Estimates, from a fitted model

Each compound, then its ML-estimated band gap [eV]
BrEuO₁₃TiV₄ is 1.91
BiLa₄S₉Sc is 1.53
SrLi2SnO4 is 4.47
SrSeFeO is 1.53
Ba₀.₉₆Ca₀.₀₄Te₂As₂ is 0.93
B₂Na₄O₁₃Si₄ is 6.77
Ba0.5Sr0.5Si2 (space group Pnma) is 1.33
CaYbCoO4 is 2.27
AgCs₂I₆In is 1.68
Al0.2In0.8As is 0.84
AlAg₀.₄H₀.₆O₂ is 4.23
CaAlSnH is 0.55
NdSbS4 is 1.86
potassium auride is 1.78
KSnSbSe5 is 1.45
Ti0.99V0.01S2 (space group I41/amd) is 0.75
BrInO₇Pb₆ is 2.62
LuHo(FeO3)2 is 1.85
WS2.6F0.4 is 1.72
La₀.₉₃Sc₀.₀₇H₃ is 1.94
Zn0.714Ga0.195S0.9Se0.1 is 3.18
CuNa₂O₈W₂ is 2.54
CsTl₀.₄₂Fe₀.₄₂Cl₃ (space group Fm3̄m) is 1.83
As₀.₁₅P₀.₈₅Ag₆S₅Cl is 2.02
lanthanum gadolinium oxide is 5.60
KNd₃S₇Si is 2.92
Al₀.₄₀₁₈B₀.₀₀₈₂In₀.₀₅Ga₀.₅₄N is 3.99
AgCu2TaSe4 is 2.27
Cl₆SiTl₂ is 4.52
BaCr₂O₈Rb₂ is 2.76
CeHoOS₂ is 1.69
Ag₃ClS₃Se is 2.06